* rhombohedral In4BaTe7 (R3m): ML-HSE06 hybrid DFT estimated bandgap 1.16 eV
* rhombohedral Sb4Te3 (R-3m): ML-HSE06 hybrid DFT estimated bandgap 0.00 eV
* monoclinic SnCu3Cs2Cl12 (P21/c): ML-HSE06 hybrid DFT estimated bandgap 2.73 eV
* Rb2ScBi (Cmcm): ML-HSE06 hybrid DFT estimated bandgap 0.19 eV
* K2Ca2S3 (P21/c): ML-DD-RSH-CAM with spin-orbit coupling estimated bandgap 5.15 eV
* orthorhombic C7H8ClBrOZn (P212121): ML-HSE06 hybrid DFT estimated bandgap 5.04 eV
* NH4Au(SCN)2 (C2/c): ML-DD-r2SCANH estimated bandgap 4.32 eV
* orthorhombic NbTlS3 (Pnma): ML-HSE06 hybrid DFT estimated bandgap 0.83 eV
* AgCd2InS4 (I-42m): ML-GW (G0W0 from r2SCAN) estimated bandgap 1.85 eV
* Li2TlPSe4 (I-42m): ML-HSE06 hybrid DFT estimated bandgap 2.03 eV
* monoclinic Hg8CuGe3B4Se16 (C2): ML-HSE06 hybrid DFT estimated bandgap 0.08 eV
* tetragonal Cd9Be3Tm2S15 (I-42m): ML-DD-r2SCANH with spin-orbit coupling (remark: 4f levels left out) estimated bandgap 3.24 eV
* Ca3Mg6Si5 (P4mm): ML-HSE06 hybrid DFT estimated bandgap 0.00 eV
* triclinic C2H3CuN3O4Re (P-1): ML-HSE06 hybrid DFT estimated bandgap 3.34 eV
* cubic Ti9Zr9Hf2C12N6 (Pm-3m): ML-HSE06 hybrid DFT estimated bandgap 0.00 eV
* trigonal Nb6Ca2YbO11 (P-3m1): ML-HSE06 hybrid DFT estimated bandgap 0.15 eV